Estimates from a network trained on simulations for known or invented materials:

[ML-r²SCAN+rVV10] CaZrO3(010)/Bi2SiO5(100) interface: interface dipole = -1.24 eV
[ML-r2SCAN meta-GGA] ordered MnSn0.5Si0.5O3 [Cmmm, #65]: volume = 11.1 Å³ per atom